Machine-learning estimates for known or invented materials:

According to ML-r²SCAN+U, a neutral O vacancy in Sn2CoSi2O7 (P-421m) (O-rich) has a formation energy of 5.00 eV.

At the ML-DFT (r2SCAN) level, a neutral O-site vacancy (V_O) in Eu6NbO12 (europium niobium oxide) (R-3) (O-rich) shows a formation energy of 0.69 eV.

According to ML-DFT (r2SCAN), a neutral Fe vacancy in Fe7GeP8Pt7 (P-62m) (Fe-rich) has a formation energy of 0.34 eV.

At the ML-DFT (r2SCAN) level, a neutral Pt-site vacancy (V_Pt) in Pt-Ga compound Pt2Ga (Pmma) (Pt-rich) shows a formation energy of 0.81 eV.